A machine-learned model estimated all of the following values to approximate the stated functional; they are not calculations or measurements. Some random noise has been added.

ML-estimated HSE06 E_bind (neutral defects, isolated defects minus complex) for the phosphorus–sulfur complex (P(Si)–S(Ge)) in zincblende Si0.5Ge0.5 (chemically ordered alloy): about 1.29 eV.
System: an interstitial scandium atom trapped by a vacant site bordered by two Se in substitutional positions in diamond cubic Si (Fd-3m, no. 227); functional: ML-estimated HSE06; attachment energy (one extra neutral interstitial joining a neutral cluster, positive if bound): about 2.25 eV.
Evaluating the Eb (positive = bound) for neutral pair from neutral constituents for a defect pair of Ru in an interstitial position and Ba at a substitutional site in diamond cubic elemental silicon (Fd-3m) with ML-estimated HSE06 gives about 2.6 eV.
Density functional theory with ML-estimated HSE06 puts the full dissociation energy (cost of separating the cluster into a vacancy and individual dopants, all neutral) for the dopant-decorated vacancy GeSb3V in elemental silicon at about 5.3 eV.
Density functional theory with ML-estimated HSE06 puts the Eb for neutral pair from neutral constituents (positive if bound) for Li on Si's site next to interstitial Zn in zinc-blende SiGe (F-43m, an ordered alloy) at 3.60 eV.
Entry for a defect pair of F on the Si site and Cr in an interstitial position in zinc blende Si₀.₅Ge₀.₅ (ordered alloy): ML-estimated HSE06 E_bind (positive if bound) for neutral defects = 1.79 eV.
If you need the binding energy (positive if they attract) (between neutral defects) for Mn replacing Si complexed with Ta replacing Si (MnSi–TaSi) in zinc blende SiGe (an ordered alloy), ML-estimated HSE06 gives 1.33 eV.
Question: For cobalt at an interstitial site bound to the S4V complex in Ge (remark: all defects neutral), what is the binding energy of the added interstitial in ML-estimated HSE06? Answer: 1.66 eV.
Density functional theory with ML-estimated HSE06 puts the binding energy E<sub>b</sub> (neutral defects, positive means attraction) for the Mo<sub>i</sub>–Cu<sub>Ge</sub> center in diamond-cubic Ge at 2.0 eV.
The ML-estimated HSE06 functional places the stepwise interstitial binding energy for a single copper interstitial held at a cluster of three C substituted next to a vacancy in diamond cubic Si (Fd-3m) (remark: all defects neutral) at about 3.1 eV.
At the ML-estimated HSE06 level, the E_bind (neutral pair from neutral constituents, positive means attraction) for the complex formed by a substitutional Mn impurity at the Ge site and an interstitial S atom (Mn_Ge–S_i) in zinc-blende Si0.5Ge0.5 (F-43m, cubic, ordered alloy structure) is 1.58 eV.
The ML-estimated HSE06 prediction for the binding energy (positive if they attract) (between neutral defects) of C on Si's site next to Y on Si's site in zinc-blende SiGe (F-43m, an ordered alloy) is about 0.5 eV.
If ML-estimated HSE06 is used for the N3V cluster in Si with a single tungsten interstitial attached, the resulting interstitial binding energy (relative to the existing neutral cluster and a distant neutral interstitial, positive if bound) is 0.4 eV.
Within the ML-estimated HSE06 approximation, the neutral-interstitial binding energy for the complex formed when an extra niobium atom between lattice sites joins a cluster of four B substituted next to a vacancy in diamond-cubic Ge takes the value 4.5 eV.
For a system consisting of a Cl_i-Fe_i pair in germanium, the ML-estimated HSE06 association energy (energy released on pairing) for neutral defects is 0.9 eV.
If ML-estimated HSE06 is used for the ruthenium interstitial added to a dopant-vacancy complex of composition Bi3V in diamond cubic Si (Fd-3m), the resulting capture energy (drop in energy on adding one neutral interstitial to the neutral cluster) is 1.5 eV.
